# Neural-network predictions for possibly hypothetical materials

ML-r2SCAN+rVV10 run on Im-3m Nb(110) on R-3m Ca2AsI(10-14) (remark: this method failed a lab check) finished: work of separation W_sep = 1.34 J/m²
ML-r2SCAN+rVV10 run on tungsten(110) on top of B-terminated CuAl2-structured ditungsten boride (001) (remark: this method failed a lab check) finished: work of separation W_sep = 5.68 J/m²
ML-r2SCAN+rVV10, averaged at 300 K run on Au2Ta4O11 in Cc finished: average hole effective mass = 4.0 m₀
ML-DFT (r2SCAN) run on Nb in Im-3m, In as a dilute alloying solute finished: dissolution energy from the elemental solute = -0.33 eV
ML-PBE0 run on Al2Si3Sn3As2O18 in P21/c finished: clamped-ion dielectric permittivity ε(∞) = 3.01
an ML model of a learned potential run on amorphous Al0.58Si0.42O1.2N0.34 finished: density ρ = 2.77 g cm⁻³
ML-hybrid DFT (HSE06) run on CsScW2O8 (01-11) in P-3m1, from the bulk band edges finished: ionization potential = 8.78 eV
ML-r2SCAN+rVV10 with HSE06 band edges run on Bi2TeO5(100) covered by cubic strontium zirconate (110) finished: band offset VBM(SrZrO3) − VBM(Bi2TeO5) = -0.54 eV
ML-r2SCAN with HSE06 band edges run on MgSb2O4 in P42/mbc, fluorine replacing oxygen, under the most favorable growth conditions for the defect (remark: further charges may be stable) finished: formation energy (EF = Eg/2) = 0.11 eV
ML-r2SCAN+rVV10 with HSE06 band edges run on Pm-3m TlCl(110) on P21/m HfSe3(001) finished: band offset VBM(TlCl) − VBM(HfSe3) = -0.16 eV
ML-DFT (r2SCAN) run on Ba3YFe2O9 (01-11) in P3m1, from the bulk band edges finished: ionization potential = 4.32 eV
ML-r2SCAN+rVV10 run on Ba3ZnGe2 in P21/c, (100) surface finished: ionization potential = 2.05 eV
ML-r2SCAN+rVV10 with HSE06 band edges run on Sn2Sb2Te4S in P-3m1, yttrium replacing tin, under the most favorable growth conditions for the defect (remark: further charges may be stable) finished: formation energy (EF = Eg/2) = 0.68 eV
ML-hybrid DFT (HSE06) run on AgFe5O8 in P4332, samarium replacing iron (remark: further charges may be stable; 4f levels left out) finished: trap level Et − Ev (+1/0) = 0.34 eV
ML-r2SCAN+rVV10 with HSE06 band edges run on 1L-α-In2Se3 (tetrahedral indium down)/copper(111) (remark: this method failed a lab check) finished: electron injection barrier = 0.28 eV
ML-DFT (r2SCAN) run on amorphous Y2O3-TiO2-SiO2 (molar ratio 31.6:40.8:27.6) (remark: a learned potential made the glass) finished: total dielectric constant (electronic + ionic) = 17.1
ML-r2SCAN+U run on GaCrMoO6 in Pcca finished: mh = 5.5 m₀
ML-DFT (r2SCAN) run on amorphous Hf0.53Zr0.26Al0.13Ba0.08O1.3N0.37 (remark: a learned potential made the glass) finished: total dielectric constant (electronic + ionic) = 20.2
ML-DFT (r2SCAN) run on indium arsenide (100)–Y2Au interface finished: interfacial energy σ = -1.52 J/m²
ML-r2SCAN with HSE06's shift run on amorphous Ge27Te58Se15 (remark: a learned potential made the glass; this method failed a lab check) finished: estimated Tauc optical gap = 0.70 eV
ML-HSE06+SOC run on germanium/In0.0625Al0.75Ga0.1875As heterostructure (substrate: InP(001)) (remark: this method failed a lab check) finished: band offset VBM(Ge) − VBM(In0.0625Al0.75Ga0.1875As) = 0.97 eV
ML-r2SCAN+rVV10 run on Na4CdP2 in C2 finished: mean linear CTE at 300 K = 26.7 ppm/K
ML-r2SCAN+D3 run on amorphous Se48Ge41Sb11 (remark: a learned potential made the glass) finished: energy of formation per atom = -0.10 eV/atom
ML-DFT (r2SCAN) run on Sc7In3N2 in I4/mmm, (112) surface finished: surface formation energy = 1.39 J/m²